Estimates, from a fitted model

# ML-estimated θ_D [K]; ML-estimated linear thermal expansion coefficient [10⁻⁶/K]
TlSCl | 136, 28.1
YSnRu2 | 346, 10.0
Ag2S2Yb7 | 177, 19.0
Co1.23Fe0.77CrGa | 412, 13.0
Eu5In4As5 | 210, 14.8
Mo5Si1.1P1.9 | 454, 7.6
Mo6Rh6C | 439, 7.5
CMg3.97Ir0.03Ga8 | 306, 17.6
Mg2C | 795, 10.7
Yb3H16Ir3C16 | 275, 18.5
Nb6AlSiC4 | 551, 8.4
Cu2Os2O7 | 399, 5.6
BaGa2Au2 | 179, 16.3
As12La7Pd17 | 238, 14.8
Ni0.972Mn0.108Ge | 377, 13.9
YbNiBi | 196, 14.6